Estimates, from a fitted model

# ML-estimated static dielectric constant; ML-estimated ε_∞; ML-estimated Young's modulus [GPa]
Lu2Ge2S7: 10.4, 5.6, 66
S9 Si3 Sn1 Zn1: 8.1, 4.95, 44
F6 Ni1 Re1: 4.84, 2.53, 61
La1 Nd3 S9 W1: 20.5, 7.7, 80
Ni4 O9 Ta2: 13.1, 4.60, 220
Rb3NdMo3O12: 8.4, 3.11, 44
N4 O1 Sr4 W1: 15.7, 4.92, 100
Br3 Ca1: 6.3, 3.29, 18
K4Co8Sn3O16: 10.0, 3.61, 100
Ag2 Cr5 Ni2 O12: 12.5, 6.0, 150
Cl3 Er1 O9: 6.4, 2.79, 35
Ca0.3Ba0.7Si2B2O8: 6.8, 2.66, 140
K1 O12 V3 Zr2: 14.0, 3.63, 75
Ba6Tm2Si4O17: 13.7, 3.27, 130
MoSe1.6O0.4: 13.6, 12.2, 80
Hf1 Na2 O5 Si1: 9.5, 2.83, 130
Ca1 Na2 O7 Ta2: 37.8, 3.81, 170
Ca0.33Sr0.67MnO3: 38.8, 6.6, 230
Cr2 K3 S9 Sm3: 11.5, 5.5, 70
O5 Sc1 Si1 Y1: 11.2, 3.42, 180
C1 Ga2 Na1 O4: 7.2, 2.83, 80
Au2 Nb1 Nd1 O11 Se2: 12.0, 4.12, 69
K0.15Na0.85O1.968: 5.8, 2.27, 33
Cl1 Gd1 Ge1 O3: 10.5, 3.55, 100
Eu2Hf2Sc4O13: 23.0, 4.21, 230
Cu2 In1 Nb1 O6: 17.0, 4.75, 140
Bi2 Ca1 O10 Ti3: 169, 5.8, 170
Zr0.8Ti0.2Se2O6: 19.5, 3.86, 56
Ba1 Nd2 Ni3 O15 Ti4: 35.7, 5.1, 220
As1 Cl3 O1: 4.50, 2.96, 15
Hf1 Li2 N2: 29.2, 6.3, 260
Ba1 Nb3 Nd3 O21 Ti4: 51, 4.94, 170